Surrogate-model predictions

Task: estimate the estimated HSE06 result for a complex of the As_In substitutional defect and a single W atom replacing In at nearest-neighbour separation in InGaZnO4 in P2/m (an ordered alloy).
Answer: binding energy (positive if they attract) (As_In(+1) + W_In(+2) → As_In–W_In(+3)) 0.13 eV

Q: What does ML-HSE06 give for the first-neighbour pair formed by one As atom in place of a host O atom and the Mn-on-Hf substitution in monoclinic HfO2 in P21/c?
A: The binding energy at E_F = mid-gap is 1.21 eV.

Q: What does surrogate HSE06 give for a nearest-neighbor pair of interstitial O and C at a Ga site in hexagonal GaN?
A: The charge-conserving binding energy for C_Ga(+1) + O_i(+1) → C_Ga–O_i(+2) is 1.3 eV.

Q: What does ML-estimated HSE06 give for carbon in place of one silicon atom next to yttrium substituting for silicon in β-Si3N4?
A: The pair binding energy (C_Si(+1) + Y_Si(0) → C_Si–Y_Si(+1)) is 1.6 eV.

Task: estimate the ML-predicted HSE06 result for Ge replacing an Al atom next to Sn substituting for Al in wurtzite AlN.
Answer: binding energy for E_F pinned at mid-gap -0.55 eV

Task: estimate the ML-predicted HSE06 result for a nearest-neighbor pair of Ta on the In site and Sn in place of one In atom in CuAu-I ordered InGaAs2 (an ordered alloy).
Answer: E_B (neutral) 0.01 eV

Q: What does ML-estimated HSE06 give for a carbon atom at an interstitial site next to a Fe_i interstitial in diamond (C)?
A: The neutral complex dissociation energy is 4.52 eV.

Task: estimate the surrogate HSE06 result for a Li atom at an interstitial site beside W in place of one B atom in BN in F-43m.
Answer: binding energy of the complex formed via W_B(-1) + Li_i(0) → W_B–Li_i(-1) 2.69 eV

Q: What does ML-predicted HSE06 give for the S_O substitutional defect with the Cu_i defect as its nearest neighbour in θ-Al2O3 in C2/m?
A: The charge-neutral pair binding energy is 0.62 eV.

Q: What does ML-estimated HSE06 give for Sb on Ge's site next to interstitial N in germanium?
A: The fixed-charge binding energy (q = 0) is 0.57 eV.

Task: estimate the ML-HSE06 result for sulfur in place of one carbon atom next to an extra, interstitial lithium atom in 4H-SiC.
Answer: binding energy, neutral complex from neutral partners 1.13 eV

Task: estimate the ML-estimated HSE06 result for the first-neighbour pair formed by Al substituting for Ge and the Sc_Ge substitutional defect in hexagonal GeO2.
Answer: charge-neutral pair binding energy 0.91 eV

Task: estimate the ML-estimated HSE06 result for substitutional Ta on the Mo site as a nearest neighbour of Nb substituting for Mo in 2H-MoS2.
Answer: neutral complex dissociation energy -0.22 eV

Q: What does ML-predicted HSE06 give for N substituting for O with As occupying one O site as its nearest neighbour in sinoite (Si2N2O)?
A: The pair binding energy for a Fermi level at mid-gap is -0.35 eV.

Q: What does ML-estimated HSE06 give for a nearest-neighbor pair of a Ti_La substitution and F in place of one O atom in hexagonal La2O3?
A: The binding energy (positive if they attract) (between neutral defects) is 0.95 eV.

Q: What does ML-estimated HSE06 give for interstitial Fe next to interstitial Li in Si-I?
A: The neutral complex dissociation energy is 0.17 eV.